Estimated by a model fitted to DFT

Q: What does surrogate HSE06 give for the F_O-Fe_Si complex in hafnon, HfSiO4 (remark: shallow levels aren't counted)?
A: The -1/-3 level relative to the VBM is 6.3 eV.